Estimates, from a fitted model

Columns: ML-estimated longitudinal velocity [km s⁻¹]; ML-estimated melting point [K]; ML-estimated volume per atom [Å³]
Mg2Si0.39Sn0.54Ge0.06Bi0.01: 5.7 1200 23.8
Co2NaF7: 4.68 930 12.28
CFH8N: 3.99 280 8.18
AgBS2: 4.85 1000 16.60
InRbTe2: 2.50 1000 36.9
Mg1.9Zn0.1Si0.44Sn0.55Bi0.01: 5.6 1100 23.5
AlAs0.52Sb0.48: 5.2 1500 25.5
Ag4CaSeO6: 4.00 1100 14.52